Properties predicted by machine learning for known or invented materials:

Calculations on Hf3Si4AsTe in #59 with ML-r2SCAN yield a plasmonic quality −ε1/ε2 at 633 nm of 0.00. With ML-r2SCAN, we obtain for SrPt8Ni3 in R3m a plasmonic quality −ε1/ε2 at 633 nm of 0.44.